These calculated values have been blurred a little, so none is exact.

For Li at an interstitial site paired with Hf at the Si position (Li_i–Hf_Si) in low quartz (silicon(IV) oxide) (remark: the host may rearrange around Hf_Si–Li_i(-1)), the approximate PBE0 (+/−) transition level above the valence band is about 6.64 eV.
Based on approximate PBE0, the (2+/+) double donor level above the valence band for S at the O position paired with C at the Si position (SO–CSi) in quartz (silicon(IV) oxide) (P3_221) (remark: C_Si–S_O can rearrange into a lower defect; the host may rearrange around C_Si–S_O(+2)) is estimated at about 1.86 eV.
Next is C at the O position paired with C at the O position (CO–CO) in β-gallium sesquioxide (C2/m), where approximate r²SCAN puts the (−/2−) double acceptor level above the valence band at 3.14 eV.
In the case of Ca at the Al position paired with Ca at the Al position (CaAl–CaAl) in sapphire (aluminum(III) oxide) (remark: the host may rearrange around Ca_Al–Ca_Al(+1)), the (+/0) donor level above the valence band from approximate PBE0 is 1.38 eV.
